A fitted model's guesses for materials that may not exist (not simulated directly).

[ML-HSE06] cubic S6ScTb3 in No. 206 (remark: 4f levels left out): estimated least direct gap = 2.8 eV
[ML-r2SCAN] Y2Al3Ga9Pd3Pt in P4/mmm: mean interband ε2 from 800 to 2500 nm = 40
[ML-r²SCAN+U] orthorhombic FeGeLi2O4 in No. 33, calculated at 300 K: lattice thermal conductivity (c) = 10 W/(m K)
[ML-r²SCAN+rVV10] C4I12Cl4Se2Te in P21/c: distance to the next valence band = 0.00 eV